Nb5PtSb2 (space group I4/mcm) was studied in ML-DFT (r2SCAN), where its universal anisotropy equals 0.13.
Sr2Al2Se5 (space group Pbca) was studied in ML-r2SCAN+rVV10, where its universal anisotropy equals 0.20.
Sr2Bi7O18 (space group P-1, #2) was studied in ML-DFT (r2SCAN), where its universal anisotropy equals 0.8.
Mg2CuGa (space group P63/mmc) was studied in ML-DFT (r2SCAN), where its universal anisotropy equals 0.3.
CaScIn4O8 (space group R3m, #160) was studied in ML-DFT (r2SCAN), where its universal anisotropy equals 0.5.
Within ML-r2SCAN+U, CsCr(SO4)2 (space group Fmmm, #69) is found to have a universal anisotropy of 1.9.
Within ML-r2SCAN+U+rVV10, PoF4 (space group C2/c) is found to have a universal anisotropy of 1.4.
BaBiO2Br (space group Cmcm, #63) was studied in ML-DFT (r2SCAN), where its universal anisotropy equals 1.5.
Ba2Sr3Te3As4 (space group P-62m, #189) was studied in ML-DFT (r2SCAN), where its universal anisotropy equals 0.14.
LiMnCoSnO5 (space group P-1, #2) was studied in ML-r2SCAN+U, where its universal anisotropy equals 0.6.
Ti3MnPtGa3Ge (space group P-6, #174) was studied in ML-DFT (r2SCAN), where its universal anisotropy equals 0.6.
Within ML-DFT (r2SCAN), Mn2Re14Si8C7N (space group P63/mmc, #194) is found to have a universal anisotropy of 0.16.